# Values estimated by a neural network for possibly hypothetical materials

We ran ML-r2SCAN meta-GGA on Ta5Cu4Fe (P4/mmm, tetragonal) and found that its hydrostatic bulk modulus is 194 GPa.

When RhGa deposited on 4H-SiC (000-1) is calculated with ML-r²SCAN with HSE06 band edges (remark: this method failed a lab check), the hole barrier is 1.68 eV.

When SrIn2Se2O2 (Cccm, orthorhombic) is calculated with ML-r²SCAN+rVV10, the vibrational free energy (50 K) is 37.2 meV/atom.

When SrZnUO5 (F-43m) is calculated with ML-r²SCAN + SOC, the conduction spin splitting coefficient α is 0.0437 eV Å.